Approximate values from a learned model for real and hypothetical materials (not simulated directly)

[ML-DFT-r2SCAN] Cs2NaRu(CO)6 (P1) (remark: without LO-TO splitting): highest-frequency Γ mode without LO–TO splitting = 2039 cm⁻¹
[ML-r2SCAN with HSE06 band edges] 6H-SiC(0001) contacted by RuZn3 (remark: this method failed a lab check): Schottky barrier to the conduction band = 1.27 eV